Task: estimate the ML-r2SCAN+U result for Na3Ni2F7 (sodium nickel fluoride) (space group I4/mmm).
Answer: bandwidth of the spin-wave dispersion 64 meV